Estimates, from a fitted model

Columns: ML-estimated fundamental gap [eV]; ML-estimated melting temperature [kelvins]; ML-estimated nanoindentation hardness [GPa]; ML-estimated shear modulus G [GPa]
KAlAs2S7 = 2.52 738 1.35 10
In2AlAs3 = 1.16 1285 4.41 33
Lu0.81Yb0.19VO4 = 3.72 2038 8.0 55
Na3PbFe3S7 = 1.06 1059 1.38 15
TiPbSe3O9 = 3.36 928 3.06 29
K0.9Rb0.1H7C4O6 = 5.74 422 1.23 9
FeAs1.8N0.2Te = 0.37 1012 3.30 33
I0.7Br0.3Cl = 2.11 314 0.68 5.0
Cs2Yb2Ti3S10 = 1.21 1362 2.73 18
OsBiS = 0.59 1498 5.9 80
BaSr2As0.06P1.94O8 (No. 166) = 6.85 1814 4.45 46
BaIn2GeSe6 = 2.11 1162 3.13 17
As6O25P3V = 3.05 991 6.6 41
CsAsO3 = 5.04 887 1.78 11
KInPHO5 = 4.85 1289 3.90 32
TaCo0.15Cu0.85N2 = 1.54 1783 11.2 75
HoKO6Ru2 = 0.46 1639 10.5 64
Co3S3.96Te0.04 = 0.49 1390 5.9 55
Dy0.97Er0.03AlO3 (No. 62) = 7.48 2157 12.9 120
Na0.3Li0.7CaBF6 = 11.43 831 2.11 20
Rb2KScI6 = 2.82 858 0.71 6.0
K2S0.4O0.6 = 2.24 985 0.84 12
RbCLaO3 = 4.78 1350 3.25 22
K4Na2V2GeS10 = 1.77 955 1.65 11
Ge0.9Si0.1O2 (No. 154) = 5.62 1318 7.8 30
CeAgZnAs0.2P1.8 = 0.70 1416 3.71 39
RbGdSe1.88S0.12 = 3.04 1655 1.54 23
GaHg2AgSe4 (No. 121) = 0.59 1057 1.01 17
Gd2Ti2S1.6Se0.4O5 = 1.61 1868 6.0 58
Sb1.98Cr0.02Te3 (No. 166) = 0.25 874 0.71 18
CsRb2MnPrSe4 = 2.23 1237 1.29 12
V1.9Sn0.1O3 = 0.49 1998 13.3 80